amorphous B0.73Mg0.27OxNy (N/(N+O) = 0.41) by ML-r2SCAN with HSE06's shift (remark: a learned potential made the glass; this method failed a lab check) -> estimated Tauc optical gap 5.19 eV